Estimated by a model fitted to DFT

According to estimated HSE06, a vacancy of Hf next to interstitial Fe in monoclinic HfO2 (space group P21/c) (remark: shallow levels aren't counted) has a triple acceptor level (2-/3-) above Ev of 3.88 eV. At the surrogate HSE06 level, a gallium atom occupying a titanium lattice site complexed with a copper interstitial in rutile (titania) shows a binding energy Eb for neutral pair from neutral constituents (positive = bound) of 3.14 eV. At the surrogate HSE06 level, gallium interstitial migration in silicon dioxide (space group P3_221, #154) (α-quartz, q=+1) shows a migration barrier of 0.31 eV. According to estimated HSE06, Al on Ga's site next to Re on Ga's site in wurtzite GaN (space group P63mc) has a binding energy Eb for Al_Ga^× + Re_Ga^••• -> (Al_Ga–Re_Ga)^••• (positive = bound) of -0.18 eV.